Surrogate-model predictions

Calculations on Cd (10-10) covered by NiAl (110) with ML-estimated r²SCAN+rVV10 yield an ideal work of separation of 1.73 J/m². Calculations on CoGe (100) covered by CuAl (001) with ML-estimated r²SCAN+rVV10 yield an ideal work of separation of 2.64 J/m². Calculations on BiOI (001) covered by FeCo (110) with ML-estimated r²SCAN+rVV10 (remark: this method failed a lab check: work of separation) yield an ideal work of separation of 0.8 J/m². Calculations on P-62m TaN(11-20) on Pm-3m AuZn(100) with ML-estimated r²SCAN+rVV10 yield an ideal work of separation of 2.01 J/m². Calculations on Im-3m Nb(110) on P6/mmm CoSn(10-10) with ML-estimated r²SCAN+rVV10 yield an ideal work of separation of 3.59 J/m². With ML-estimated r²SCAN+rVV10, we obtain for Fm-3m Al(111) on Pm-3n Mo3Si(110) an ideal work of separation of 4.56 J/m². With ML-estimated r²SCAN+rVV10, we obtain for Cr(110) on CaMoO4(001) (scheelite structure) (remark: this method failed a lab check: a work of adhesion's change between two substrates) an ideal work of separation of 1.86 J/m². Calculations on ZnGeN2 (100) covered by RbAlF4 (100) with ML-estimated r²SCAN+rVV10 yield an ideal work of separation of 1 J/m². Calculations on PdS2 (001) covered by SrMoO4 (001) with ML-estimated r²SCAN+rVV10 yield an ideal work of separation of 0.48 J/m². Calculations on hexagonal NbN (10-10) covered by ZrH2 (101) with ML-estimated r²SCAN+rVV10 yield an ideal work of separation of 2.88 J/m². With ML-estimated r²SCAN+rVV10, we obtain for tetragonal YSi2 (001) covered by ZrRh3 (110) an ideal work of separation of 5.2 J/m². With ML-estimated r²SCAN+rVV10, we obtain for LaGaO3 (001) covered by NbRh3 (110) (remark: this method failed a lab check: work of separation) an ideal work of separation of 2.4 J/m².